# Estimates from a network trained on simulations for possibly hypothetical materials (not simulated directly)

## BaAu10Ga2 [R3m]
ML-r²SCAN results
small-sphere absorption in water over the 700–1350 nm range: 3.52 μm²/μm³

## CaMgInSn2 [#119]
ML-r²SCAN results
small-sphere absorption in water over the 700–1350 nm range: 5.11 μm²/μm³

## SrPtZn2Sn [#44]
ML-r²SCAN results
small-sphere absorption in water over the 700–1350 nm range: 4.88 μm²/μm³

## Ga2Si3Sn3Bi2Au12 [#119]
ML-r²SCAN results
small-sphere absorption in water over the 700–1350 nm range: 2.93 μm²/μm³

## ZnAu4Ge [Pnma]
ML-r²SCAN results
small-sphere absorption in water over the 700–1350 nm range: 2.66 μm²/μm³

## Mn2CoZn [#221]
ML-r²SCAN results
small-sphere absorption in water over the 700–1350 nm range: 6.75 μm²/μm³

## La4Bi2RhSe [#10]
ML-r²SCAN+rVV10 results
small-sphere absorption in water over the 700–1350 nm range: 5.42 μm²/μm³

## SrAgZnGe2 [#119]
ML-r²SCAN results
small-sphere absorption in water over the 700–1350 nm range: 8.6 μm²/μm³